Q: What does ML-r²SCAN+U give for the beryllium gallium copper oxide Be4Ga2Cu3O11 (space group #63)?
A: The m*h,∥c is 4 m₀.

Task: estimate the ML-r2SCAN meta-GGA result for the titanium iridium phosphide Ti4IrP (space group #124).
Answer: ⟨ωph⟩ 207 cm^-1

Q: What does ML-r²SCAN+U give for As4 Fe1 Mg1 O14 V1 (space group #1)?
A: The Curie–Weiss temperature is -12 K.

Task: estimate the ML-r²SCAN with HSE06 band edges result for O at the N position (O_N) in β-Li3BN2 (remark: further charges may be stable).
Answer: (+1/0) donor level below the conduction band 1.3 eV